Learned estimates of DFT results for known or invented materials (not calculations)

[ML-r²SCAN+rVV10] Cs4 O6 Se1 Zr1 [Fmmm]: electron effective mass = 1.64 m_e
[ML-r²SCAN+rVV10] Cd2 Cs2 O1 Se2 [C2/m]: electron effective mass = 0.270 m_e
[ML-r²SCAN+U] Ac1 Co1 Cr1 O6 Ti1 [Pc]: electron effective mass = 4.8 m_e
[ML-r²SCAN+rVV10] C2H2NiClN3S [Pbcn]: electron effective mass = 10.3 m_e
[ML-r²SCAN+rVV10] Li2Ge2S5 [C2/c]: electron effective mass = 0.89 m_e
[ML-r2SCAN] α-uranophane (CaU2Si2O10(OH)2·5H2O): electron effective mass = 43 m_e
[ML-r2SCAN] Ca2 O10 Si2 Ti1 Zr1 [P-1]: electron effective mass = 5.4 m_e
[ML-r²SCAN+rVV10] K1 Rb3 Se4 [Immm]: electron effective mass = 0.51 m_e
[ML-r²SCAN+rVV10] B17 H17 Se2 [P-1]: electron effective mass = 3.7 m_e
[ML-r²SCAN+rVV10] K1 Pb1 S3 [P-1]: electron effective mass = 0.54 m_e
[ML-r²SCAN+rVV10] Ca1 Cl4 Sn1 [R3m]: electron effective mass = 0.88 m_e
[ML-r²SCAN+rVV10] Mo2SiS6 [P-3m1]: electron effective mass = 0.71 m_e
[ML-r²SCAN+rVV10] In2 Mo1 Ru1 Se6 [P-1]: electron effective mass = 1.33 m_e
[ML-r2SCAN] TiTlAg3PdF10 [P312]: electron effective mass = 21.0 m_e
[ML-r²SCAN+rVV10] Br2 Cd1 Cs2 F2 [I4/mmm]: electron effective mass = 0.46 m_e
[ML-r²SCAN+rVV10] Cl2 O10 S1 Te3 Y10 [R3m]: electron effective mass = 0.80 m_e
[ML-r2SCAN] Rb6Sc2V4MoO19 [P21]: electron effective mass = 12.0 m_e
[ML-r²SCAN+rVV10] Ba4AsBr5 [Immm]: electron effective mass = 0.54 m_e
[ML-r²SCAN+rVV10] Au1 H1 Se1 [Aem2]: electron effective mass = 0.34 m_e
[ML-r²SCAN+U] Cu1 Ni3 O4 [Cmmm]: electron effective mass = 2.16 m_e
[ML-r²SCAN+rVV10] C16H24Bi3N22Ca10 [P-1]: electron effective mass = 2.46 m_e
[ML-r²SCAN+rVV10] Be3 Br1 Cd1 I13 Tl6 [Pcca]: electron effective mass = 0.73 m_e
[ML-r²SCAN+U] Fr1 Gd2 Li1 Mo4 O16 [P21/m]: electron effective mass = 8.5 m_e
[ML-r²SCAN+rVV10] Y2CuInS4 [Cmcm]: electron effective mass = 0.68 m_e
[ML-r2SCAN] O6 Sr4 Zr1 [R-3c]: electron effective mass = 1.44 m_e
[ML-r2SCAN] C7H8OS2 [Pca21]: electron effective mass = 4.6 m_e
[ML-r²SCAN+rVV10] C12H38B4I2O6 [P-1]: electron effective mass = 1.81 m_e
[ML-r²SCAN+rVV10] Be3 F6 Hg1 [R3m]: electron effective mass = 0.81 m_e
[ML-r²SCAN+rVV10] RbTlSnClF3 [Immm]: electron effective mass = 0.64 m_e
[ML-r2SCAN] Bi1 La1 Nd1 O6 Pb1 [Pc]: electron effective mass = 1.90 m_e
[ML-r2SCAN] N3 O2 P1 Si1 Th1 [P21/c]: electron effective mass = 5.4 m_e
[ML-r²SCAN+rVV10] Br18 K3 Rb3 Sb4 [P-3m1]: electron effective mass = 0.45 m_e